According to ML-DFT (r2SCAN), the (10-1) facet of monoclinic HgAs<sub>2</sub>Se<sub>4</sub> (C2/m, No. 12) has a γ<sub>surf</sub> of 0.13 J/m2.